{"compound": "TaBr₂Cl₂", "space_group": "Immm", "method": "ML-r²SCAN+rVV10", "elastic shear modulus [GPa]": 13.1}
{"compound": "RbZnBi", "space_group": "P4/nmm", "method": "ML-r²SCAN+rVV10", "elastic shear modulus [GPa]": 10.9}
{"compound": "Tb₂Pd₃Mg₃", "space_group": "Pmmm", "method": "ML-r2SCAN meta-GGA", "elastic shear modulus [GPa]": 26.4}
{"compound": "CoCuP", "space_group": "P4/mmm", "method": "ML-r2SCAN meta-GGA", "elastic shear modulus [GPa]": 62}
{"compound": "Pd3Hg5Se", "space_group": "Ima2", "method": "ML-r²SCAN+rVV10", "elastic shear modulus [GPa]": 19.1}
{"compound": "Cu3SnH", "space_group": "Pm-3m", "method": "ML-r²SCAN+rVV10", "elastic shear modulus [GPa]": 36.4}
{"compound": "NaMn2(SO3)2(OH)·H2O", "space_group": "P-1", "method": "ML-r²SCAN+U+rVV10", "elastic shear modulus [GPa]": 21.5}
{"compound": "AuInGa", "space_group": "P4/nmm", "method": "ML-GGA-PBEsol", "elastic shear modulus [GPa]": 20.5}
{"compound": "LiLaS2", "space_group": "P-4m2", "method": "ML-r²SCAN+rVV10", "elastic shear modulus [GPa]": 29.4}
{"compound": "Ga₄Ti₅O₁₆", "space_group": "C2/m", "method": "ML-r2SCAN meta-GGA", "elastic shear modulus [GPa]": 76}
{"compound": "NiAl₃Si₆", "space_group": "P6₃/mmc", "method": "ML-r2SCAN meta-GGA", "elastic shear modulus [GPa]": 54}
{"compound": "MnCl₂", "space_group": "R3̄m", "method": "ML-r²SCAN+rVV10", "elastic shear modulus [GPa]": 12.1}
{"compound": "LaZrCu2Ir3", "space_group": "I-4", "method": "ML-r2SCAN meta-GGA", "elastic shear modulus [GPa]": 54}
{"compound": "InBi2F12", "space_group": "P1", "method": "ML-r²SCAN+rVV10", "elastic shear modulus [GPa]": 14.4}
{"compound": "Ca₄LaN₃", "space_group": "R3̄m", "method": "ML-r2SCAN meta-GGA", "elastic shear modulus [GPa]": 18.3}
{"compound": "FrCs₂Se₃", "space_group": "Pm", "method": "ML-r2SCAN meta-GGA", "elastic shear modulus [GPa]": 5.0}
{"compound": "TiNbMoC₃", "space_group": "C2/m", "method": "ML-r2SCAN meta-GGA", "elastic shear modulus [GPa]": 205}
{"compound": "Bi₁₂Re₃MoO₂₈", "space_group": "P1", "method": "ML-r2SCAN meta-GGA", "elastic shear modulus [GPa]": 39.2}
{"compound": "Ag₂InAsTe₄", "space_group": "I4̄", "method": "ML-r²SCAN+rVV10", "elastic shear modulus [GPa]": 9.9}
{"compound": "ThMgAs₂", "space_group": "R3̄m", "method": "ML-r2SCAN meta-GGA", "elastic shear modulus [GPa]": 37.1}
{"compound": "Ag₂BeSiO₄", "space_group": "Pc", "method": "ML-r2SCAN meta-GGA", "elastic shear modulus [GPa]": 41.2}
{"compound": "Ca6Pd5Cu", "space_group": "Immm", "method": "ML-r2SCAN meta-GGA", "elastic shear modulus [GPa]": 23.8}
{"compound": "ScTi₈Al₆In₇Fe₁₄", "space_group": "P4/mmm", "method": "ML-r2SCAN meta-GGA", "elastic shear modulus [GPa]": 60}
{"compound": "Hf₂MgFe₄Si₄", "space_group": "Immm", "method": "ML-r2SCAN meta-GGA", "elastic shear modulus [GPa]": 88}